monoclinic ThP$_{2}$O$_{7}$ in P2$_{1}$/m by ML-TASK => estimated band gap E$_{g}$ 6.99 eV
monoclinic Y$_{3}$La$_{2}$S$_{7}$ in Cm by ML-r2SCAN => estimated band gap E$_{g}$ 0.00 eV
MgZr2Cd4Co4O13 in C2/m by ML-r2SCAN => estimated band gap E$_{g}$ 0.68 eV
tetragonal Cu$_{3}$Ni$_{2}$AsSe$_{6}$ in I-4 by ML-r2SCAN => estimated band gap E$_{g}$ 0.00 eV